Approximate values from a learned model for materials that may not exist:

SnY3OsO6 (tin yttrium osmium oxide) (R-3c), (0001) surface, from the bulk band edges by ML-r2SCAN → E_vac − E_VBM 3.77 eV
La2CuCrSe5 (lanthanum copper chromium selenide) (Cmc21), (010) surface, from the bulk band edges by ML-r2SCAN+rVV10 → E_vac − E_VBM 5.25 eV
Li5Ca2Mg3P5S20 (P-421c), (110) surface, from the bulk band edges by ML-HSE06 → E_vac − E_VBM 6.70 eV
Lu3Y13O24 (P1), (001) surface, from the bulk band edges by ML-HSE06 → E_vac − E_VBM 5.78 eV
Gd6IrO12 (R-3), (11-20) surface, from the bulk band edges by ML-r2SCAN → E_vac − E_VBM 3.87 eV
GeSi15 (P-1), (100) surface, from the bulk band edges by ML-HSE06 → E_vac − E_VBM 5.22 eV
BaSF6 (R-3m), (10-10) surface, from the bulk band edges by ML-r2SCAN → E_vac − E_VBM 6.89 eV
C2H6Se2 (Fdd2), (111) surface, from the bulk band edges by ML-HSE06 → E_vac − E_VBM 5.46 eV
Cs2Ta6SiS4O26 (P21/c), (001) surface, from the bulk band edges by ML-HSE06 → E_vac − E_VBM 7.18 eV
LaCeO2(O2) (Cm), (010) surface, from the bulk band edges by ML-HSE06 → E_vac − E_VBM 5.66 eV
SrGa2B2O7 (Cmcm), (110) surface, from the bulk band edges by ML-HSE06 → E_vac − E_VBM 7.86 eV
Ag2BeGeS4 (I-42m), (110) surface, from the bulk band edges by ML-r2SCAN → E_vac − E_VBM 6.00 eV
Cs4CaBr6 (cesium calcium bromide) (R-3c), (11-20) surface, from the bulk band edges by ML-HSE06 → E_vac − E_VBM 6.39 eV
Ni2Y2O5 (nickel yttrium oxide) (C2/m), (100) surface, from the bulk band edges by ML-HSE06 → E_vac − E_VBM 5.84 eV
YInAl2O6 (Pmc21), (010) surface, from the bulk band edges by ML-r2SCAN+U → E_vac − E_VBM 7.61 eV
ZnGaPS (Pmm2), (100) surface, from the bulk band edges by ML-r2SCAN+rVV10 → E_vac − E_VBM 5.55 eV